# Approximate values from a learned model for known or invented materials (not simulated directly)

ML-r²SCAN0 predicts that C₆H₆MnO₆S [Pnma] has an optical dielectric constant of 2.67. ML-HSE06 gives Mn₃B₇O₁₃F boracite an optical dielectric constant of 2.83. ML-r²SCAN and r²SCAN+rVV10 predicts that HfP₂S₆ [Fdd2] has an optical dielectric constant of 4.78. ML-r2SCAN predicts that MgLaSc3O7 [P21] has an electronic part of the relative permittivity at the r²SCAN level of 4.31. ML-HSE06, on the structure from r²SCAN gives Cd₂InMo₃Se₈ [R-3m] an optical dielectric constant of 9.1. ML-r2SCAN gives Rb₃Y₂(AsO₄)₃ [Ia-3d] an electronic part of the relative permittivity at the r²SCAN level of 2.96. ML-HSE06 predicts that Cd₅SrO₆ [C2/m] has an optical dielectric constant of 4.70. ML-HSE06 predicts that NdGaO3 [Cm] has an optical dielectric constant of 4.07.